# Neural-network predictions for possibly hypothetical materials

compound, symmetry, system, method, ΔH_sol (elemental solute reference) [eV]
bcc Hf, -, dilute solid solution of tantalum, ML-r2SCAN meta-GGA, 0.6
bcc Mo, -, dilute solid solution of rhodium, ML-r2SCAN meta-GGA, 0.6
Sb, "Fm-3m, #225", dilute solid solution of tin, ML-r2SCAN meta-GGA, -0.1